# Estimates from a network trained on simulations (not simulated directly)

1. amorphous B2O3-Ta2O5 (molar ratio 58:42): ML-r²SCAN+rVV10 (remark: a learned potential made the glass) Young's modulus E 63 GPa